crystal & space group & system & theory & remark & result \\
\hline
bilayer VCl4 & - & - & ML-r2SCAN+rVV10 & this method failed a lab check & work of adhesion 0.195 J/m2 \\
Sr$_{2}$Cu(AsO$_{4}$)$_{2}$ & C2/m & - & ML-DFT-HSE06 & - & predicted E$_{gap}$ 4.23 eV \\
Ca$_{2}$Al$_{2}$Hf$_{2}$O$_{9}$ & Pbcn & $\mathrm{Nb_{Hf}}$ center & ML-DFT-HSE06 & further charges may be stable & ε(0/-) − E$_{v}$ 5.13 eV \\
beta-tellurium trioxide & - & $\mathrm{Vac_{O}}$ center & ML-r2SCAN with HSE06 band edges & further charges may be stable & ε(0/-) − E$_{v}$ 2.48 eV \\
Rb$_{2}$PdF$_{4}$ & P4/mmm & - & ML-DFT-r2SCAN & - & heat of formation -2.34 eV/atom \\
Zr$_{3}$Au/c-BN (001) & - & - & ML-r2SCAN with HSE06 band edges & this method failed a lab check & n-type SBH 3.29 eV \\
K$_{5}$Sm$_{3}$NbSbO$_{12}$ & C222$_{1}$ & - & ML-DFT-r2SCAN & - & high-frequency dielectric constant 3.52 \\
BaTcO$_{3}$ & P6$_{3}$/mmc & $\mathrm{Tc_{Ba}}$ center & ML-r2SCAN with HSE06 band edges & further charges may be stable & ε(0/-) − E$_{v}$ 2.21 eV \\